Machine-learning estimates, not calculations

Calculations on Ru(10-10) [P6_3/mmc] on MgV2O6(001) [C2/m] with estimated r²SCAN+rVV10 (remark: this method failed a lab check: work of separation) yield a work of separation of 1.5 J/m2.

With estimated r²SCAN+rVV10, we obtain for BaAg5(0001) [P6/mmm] on CaGa4O7(110) [C2/c] (remark: this method failed a lab check: work of separation) a work of separation of 1.7 J/m2.

Calculations on Zn3Mo2O9(10-2) [P2_1/m] on ZnP2(001) [P4_32_12] with estimated r²SCAN+rVV10 yield a work of separation of 0.6 J/m2.

Calculations on P4/mmm MnPt(110) on Im-3m Na(110) with estimated r²SCAN+rVV10 yield a work of separation of 1.6 J/m2.

With estimated r²SCAN+rVV10, we obtain for I4/mcm Hf2Ge(101) on Fm-3m LuS(100) a work of separation of 1.7 J/m2.

Calculations on MoP(10-10) [P-6m2] on CaSe(100) [Fm-3m] with estimated r²SCAN+rVV10 (remark: this method failed a lab check: work of separation) yield a work of separation of 0.7 J/m2.

Calculations on Fm-3m YP(100) on Pnnm FeAs2(101) with estimated r²SCAN+rVV10 (remark: this method failed a lab check: work of separation) yield a work of separation of 1.2 J/m2.

Calculations on Ti(10-11) [P6_3/mmc] on BaAgP(0001) [P6_3/mmc] with estimated r²SCAN+rVV10 (remark: this method failed a lab check: work of separation) yield a work of separation of 0.8 J/m2.

Calculations on ScS(100) [Fm-3m] on K3AuO(100) [Pm-3m] with estimated r²SCAN+rVV10 (remark: this method failed a lab check: work of separation) yield a work of separation of 0.4 J/m2.

With estimated r²SCAN+rVV10, we obtain for Ag(111) on a LiYF4(101) substrate (remark: this method failed a lab check: a work of adhesion's change between two substrates) a work of separation of 0.4 J/m2.

With estimated r²SCAN+rVV10, we obtain for Pnma SnSe(100) on Fm-3m ZrO2(111) a work of separation of 0.4 J/m2.

Calculations on Cu(111) on a LaScO3(001) substrate with estimated r²SCAN+rVV10 (remark: this method failed a lab check: a work of adhesion's change between two substrates) yield a work of separation of 1.2 J/m2.

With estimated r²SCAN+rVV10, we obtain for GaGeTe(0001) [R-3m] on InSe(0001) [P6_3/mmc] a work of separation of 0.3 J/m2.

With estimated r²SCAN+rVV10, we obtain for Pb(110) [Fm-3m] on PbSe(110) [Fm-3m] (remark: this method failed a lab check: work of separation) a work of separation of 0.7 J/m2.

Calculations on Ta3B2(100) [P4/mbm] on NiS(11-20) [R3m] with estimated r²SCAN+rVV10 yield a work of separation of 3.3 J/m2.

With estimated r²SCAN+rVV10, we obtain for Ti(0001) on Mg-ended KMgF3(001) (cubic perovskite structure) (remark: this method failed a lab check: a work of adhesion's change between two substrates) a work of separation of 0.8 J/m2.